Machine-learning estimates, not calculations

Task: estimate the ML-r2SCAN+rVV10 result for Pna2_1 ZnCl2(100) on a R-3m LaCuO2(01-12) substrate.
Answer: interfacial work of separation 1.08 J/m^2

Task: estimate the ML-r2SCAN+rVV10 result for Pm-3m PaIr3(110) on a Fm-3m Rh(111) substrate.
Answer: interfacial work of separation 4.6 J/m^2

Task: estimate the ML-r2SCAN+rVV10 result for Im-3m Na(111) on a P6_3/mmc Re(10-11) substrate.
Answer: interfacial work of separation 1.63 J/m^2

Task: estimate the ML-r2SCAN+rVV10 result for Pm-3m SrTiO3(110) on Pn-3m SiC2N4(110).
Answer: interfacial work of separation 0.96 J/m^2